Estimates for ideal, clean interfaces

| formula | theory | remark | result |
|---|---|---|---|
| Pm-3m LaPb3(100) on Fm-3m Yb(100) | surrogate r²SCAN+rVV10 | - | work of separation per unit area 1.74 J/m2 |
| Pm-3m HfRu(111) on Cc Ga2Se3(010) | surrogate r²SCAN+rVV10 | this method failed a lab check: work of separation | work of separation per unit area 2.57 J/m2 |
| Ca3WO6 (001) grown on MgAl2O4 (100) | surrogate r²SCAN+rVV10 | - | work of separation per unit area 2.61 J/m2 |
| Au (001)/WSi2 (110) interface | surrogate r²SCAN+rVV10 | this method has passed no lab check, and failed one on pairs that react | interface separation energy 2.68 J/m2 |
| triclinic HfZrO4 (101) [baddeleyite (-101)] grown on SrF2 (110) | surrogate r²SCAN+rVV10 | - | work of separation per unit area 1.35 J/m2 |
| Ag (111) grown on RuO2 (100) | surrogate r²SCAN+rVV10 | - | work of separation per unit area 1.27 J/m2 |
| Ni (110) grown on PtSb (10-11) | surrogate r²SCAN+rVV10 | - | work of separation per unit area 3.06 J/m2 |
| R-3c NaNO3(0001) on P6322 BaAl2O4(0001) | surrogate r²SCAN+rVV10 | - | work of separation per unit area 0.63 J/m2 |
| P63/mmc Ti(10-11) on P3221 SiO2(10-10) | surrogate r²SCAN+rVV10 | this method failed a lab check: work of separation | work of separation per unit area 3.89 J/m2 |
| Sr2NI (11-20) grown on Ca2Si (001) | surrogate r²SCAN+rVV10 | - | work of separation per unit area 0.82 J/m2 |
| HgF2 (110) grown on ZnSe (100) | surrogate r²SCAN+rVV10 | - | work of separation per unit area 1.3 J/m2 |
| P6/mmm HfB2(10-11) on Fm-3m Ni(110) | surrogate r²SCAN+rVV10 | - | work of separation per unit area 3.82 J/m2 |
| Sn (101) grown on TiW (110) [bcc (110)] | surrogate r²SCAN+rVV10 | - | work of separation per unit area 2.96 J/m2 |
| CrB (021) grown on Sb (01-15) | surrogate r²SCAN+rVV10 | - | work of separation per unit area 2.69 J/m2 |
| Fm-3m Co(111) on R-3c Ga2O3(0001) | surrogate r²SCAN+rVV10 | this method failed a lab check: work of separation | work of separation per unit area 1.36 J/m2 |
| BiPO4 (10-10) grown on Rb2O (100) | surrogate r²SCAN+rVV10 | - | work of separation per unit area 0.67 J/m2 |